Ca2Si (Pnma), Li on Ca's site | ML-HSE (remark: further charges may be stable) | transition level above valence band (0/-1) 0.00 eV
In₀.₅₆₂₅Ga₀.₄₃₇₅P/In₀.₀₆₂₅Ga₀.₉₃₇₅Sb on In₀.₆₂₅Ga₀.₃₇₅As(110) | ML-HSE06 + spin-orbit coupling (remark: this method failed a lab check) | hole barrier from the first layer into the second -1.13 eV
NaAg3Ge2O6 (P1), (10-2) surface, from the bulk band edges | ML-HSE | ionization energy 6.34 eV
Fm3̄m MgS(100)/R3̄m KNdTe₂(0001) junction | ML-r2SCAN+rVV10 (remark: this method failed a lab check) | work of separation 0.16 J/m²
tetragonal Zn₂AgSbTe₄ (I4̄2m), antisite Zn on the Ag sublattice | ML-r2SCAN+rVV10 with HSE06 band edges (remark: further charges may be stable) | transition level above valence band (+1/0) 0.87 eV
amorphous CaO–Al₂O₃–SiO₂–TiO₂ (42.2 mol% CaO, 20.5 mol% Al₂O₃, 25.3 mol% SiO₂, 12 mol% TiO₂) | ML-r2SCAN+rVV10 (remark: a learned potential made the glass) | density 2.93 g/cm³
amorphous Al₀.₄₈Zr₀.₂₉Hf₀.₂₃O₁.₀₁N₀.₅ | ML-r2SCAN+rVV10 (remark: a learned potential made the glass) | density 5.71 g/cm³
MnSbSn (F-43m) | ML-r²SCAN | formation energy 0.02 eV per atom
Fm3̄m Cu(110) on I4/mmm Cs₂HgO₂(001) | ML-r2SCAN+rVV10 with HSE06 band edges (remark: this method failed a lab check) | electron barrier 1.97 eV
monoclinic Zn₃Cu₆Li (P2₁/m), (100) surface | ML-RPBE | adsorption energy of Cl by RPBE -1.43 eV
amorphous Ni57P28Ga15 | ML-r²SCAN (remark: a learned potential made the glass; the modulus is about 15% above a fully relaxed glass's) | Young's modulus 119 GPa
cubic IrLuNa₂O₆ (Fm3̄m) | ML-r²SCAN | formation energy -1.80 eV per atom
amorphous Ge33Si22Te45 | ML-HSE (remark: a learned potential made the glass) | estimated gap without tail states 1.42 eV
amorphous Hf₀.₈₂P₀.₁Sc₀.₀₈O₀.₅₅N₀.₉₇ | ML-r2SCAN+rVV10 (remark: a learned potential made the glass) | Young's modulus 163 GPa
Y3AuBi3Si2 (P-62m) | ML-r²SCAN | phonon-limited resistivity at 300 K 71 μΩ cm
amorphous P₂O₅–SiO₂–B₂O₃ (34.8 mol% P₂O₅, 58.2 mol% SiO₂, 7.1 mol% B₂O₃) | ML-r2SCAN+rVV10 (remark: a learned potential made the glass) | Young's modulus 54 GPa
hexagonal CaSO₄ (calcium sulphate) (P6̄) | ML-HSE06 with spin-orbit coupling | estimated band gap 7.49 eV
triclinic C₄H₇N₇O₄ (P1̄) | ML-r2SCAN+rVV10 | hole mass 8.7 m_e
Rb4TeSe (P4/mmm) | ML-r2SCAN+rVV10 | hole mass 6.5 m_e
amorphous SiO₂–Y₂O₃–Ta₂O₅ (81 mol% SiO₂, 16.1 mol% Y₂O₃, 3 mol% Ta₂O₅) | ML-HSE (remark: a learned potential made the glass) | estimated gap with tail states 5.64 eV
Pm-3m BaZrO3(110) on P21/m HfSe3(10-1) | ML-r2SCAN+rVV10 with HSE06 band edges | valence offset (film less substrate) -2.86 eV
Al9V7Ru9W3 (P63/mmc), (20-23) surface | an ML model of the study of adsorption in HSE06 (starting from r2SCAN's structures) | adsorption energy of S by HSE06 -2.91 eV
Co2NiCu6 (P-3m1), (11-21) surface | ML-r²SCAN | work function 4.81 eV
tetragonal Sn₂Zr₃ (P4/mbm) | ML-r²SCAN | shear modulus 62 GPa
NiAs2 on ZnS(110) | ML-r²SCAN | interface energy 1.22 J/m²
Imm2 Cu₂GeTe₃(121) on P6₃/mmc Na₃As(0001) | ML-r2SCAN+rVV10 with HSE06 band edges (remark: this method failed a lab check) | electron barrier 0.31 eV
rhombohedral Sc₈Y₃LaP₁₂ (R3m) | ML-r²SCAN | estimated band gap 0.00 eV
orthorhombic V₁₆Se₁₅Cl (Fmm2) | ML-r²SCAN | formation energy -1.02 eV per atom
GaSb/In₀.₂₅Al₀.₇₅P on InAs(001) | ML-HSE06 + spin-orbit coupling (remark: this method failed a lab check) | hole barrier from the first layer into the second 0.99 eV
monoclinic Na₃As₂Te₄ (P2₁/c), (001) surface | ML-r²SCAN | surface energy 0.20 J/m²
Ba₀.₅Ca₀.₅HfO₃/K₀.₅Na₀.₅NbO₃ on LaScO₃(001) | an ML model of a dielectric-dependent hybrid + spin-orbit coupling (remark: this method failed a lab check) | electron barrier from the first layer into the second -2.58 eV
amorphous Si₀.₅₃Al₀.₂₉Y₀.₁₈O₁.₂₄N₀.₃₅ | ML-r²SCAN (remark: a learned potential made the glass) | formation energy -2.67 eV/atom